Crystal; Space group; Functional; Remark; Predicted band gap [eV]
CsEu(MoO4)2; C2; ML-HSE06; -; 3.4
Lu3Mg6Ta4O19; I4_1/amd; ML-HSE06; -; 0.9
RaSr2O3; Immm; ML-HSE06; -; 3.8
Ca2Pt3O8; R-3m; ML-HSE06; -; 2.9
CaW2O2(PO4)2; Fddd; ML-HSE06; -; 0.4
La3Ga5Se12; Ia-3d; ML-HSE06; -; 1.6
C8H8BrN3O2S; P-1; ML-HSE06; -; 3.9
KSb3Se5; P2_1/c; ML-HSE06; -; 1.7
Zn3MnGa2Te6; Imm2; ML-HSE06; -; 1.7
Pr3Mg2Nb3O14; R-3m; ML-HSE06; 4f levels left out; 4.5
Sr3MnNb2O9; P-3m1; ML-HSE06; -; 2.3
ordered Na0.5Li0.5CaScZrO4F2; P2_1; ML-HSE06; -; 6.0
C11H7BrN4O; Pma2; ML-HSE06; -; 3.4
Na3Mg2Be2In3S10; P2_1; ML-DD-r2SCANH; -; 4.3
ZnSrBi2; P4/mmm; ML-HSE06; -; 0.0
CaFe2O4-type strontium samarium oxide; -; ML-DD-r2SCANH; 4f levels left out; 6.1
CeTiSn7CO16; Cmmm; ML-HSE06; -; 2.6
PuO(PO4); C2/c; ML-HSE06; -; 2.9
LaHfSbO5; P4/mmm; ML-DD-r2SCANH with spin-orbit coupling; -; 3.0
RaH4As2O8; R3; ML-HSE06; -; 5.9
BeNb2SiTe8; I-4m2; ML-HSE06; -; 0.3
TlBa2O4; P321; ML-HSE06; -; 1.2
C16H10N4; P2/m; ML-HSE06; -; 2.8
RbSr2AsI2; Pc; ML-HSE06; -; 2.3
CrSiTe3 (chromium silicon telluride); C2/m; ML-HSE06; -; 0.2
Cu3Ag17F32; R-3; ML-HSE06; -; 0.0
KTh2Te3; P-3m1; ML-HSE06; -; 0.0
C17H9ClN2O2; P-1; ML-HSE06; -; 2.7
C8H6AgN3O2; P2_1/c; ML-HSE06; -; 3.3
Cs2Ag2PuTe4; Pmc21; ML-HSE06; -; 0.2
Mg7Ag8Te7F9; Cmmm; ML-HSE06; -; 0.0
LiPrSiS4; P2_1/c; ML-DD-r2SCANH with spin-orbit coupling; 4f levels left out; 3.9